CaSc₂O₄(213̄1) surface (P6̄), from the bulk band edges by ML-r2SCAN -> ionization potential 5.72 eV
Li₃NbTl₈Sn₂O₂₀(001) surface (P2₁), from the bulk band edges by ML-HSE06 -> ionization potential 7.46 eV